Estimates, from a fitted model

Columns: ML-estimated band gap [eV]; ML-estimated formation enthalpy [eV/atom]; ML-estimated volume per atom [Å³ per atom]
Ca4Zr3S10, 1.94 -2.1 22.6
Ba3TlTe4Br, 1.44 -1.6 37.5
Sr3YAlS6, 3.45 -2.2 23.9
RbScTe2, 1.70 -1.4 33.6
Na0.2Tl0.8AsSe2, 1.47 -0.31 27.4
Cd0.32Hg0.68Te, 0.22 -0.27 33.7
InSnTe, 0.48 -0.28 30.9
AgH2N, 3.04 0.08 11.26
LiV2O13Cl3, 2.94 -0.8 13.96
ZnBi2S2O6, 2.87 -1.4 14.86
CdTe3Hg2, 0.24 -0.27 33.7
CsZnSbSe3, 1.86 -0.79 31.4
Dy2MgSiO6, 6.93 -3.6 10.93
CdSb6Se10, 0.95 -0.30 26.9
Mn0.05Co0.95O, 2.89 -1.3 9.68
Cs2Mg0.6Hg2.4Se4, 2.06 -0.9 32.0
CdSiP1.96As0.04, 2.19 -0.28 21.0
Cd0.03In0.97Te0.05P0.95, 1.36 -0.33 25.7
AgHgAsSe3, 1.44 -0.17 24.4
Na2CdGe2S5.95O0.05 (No. 9), 2.84 -0.8 24.0
Ba6SrSc5As3O22, 4.66 -3.2 14.17
GaBiSeCl4, 2.61 -1.1 28.9
Ba3Te2(SO4)4, 4.14 -2.0 15.47
S0.96Au0.04, 1.97 0.00 26.0